# Machine-learning estimates for materials that may not exist

## amorphous Sr31Zr26Ta22Nb21 oxide
ML-r2SCAN+rVV10 results
remark: a learned potential made the glass
density (d): 5.56 g/cc

## HfO₂–GeO₂–SiO₂ glass (63 mol% HfO₂, 24 mol% GeO₂, 13 mol% SiO₂)
ML-r2SCAN+rVV10 results
remark: a learned potential made the glass
density (d): 7.16 g/cc